Estimated by a model fitted to DFT

## cubic BeTe(110) with an orthorhombic Hf3AlN(010) overlayer
estimated r²SCAN+rVV10 results
remark: this method failed a lab check: work of separation
work of separation: 2.01 J/m^2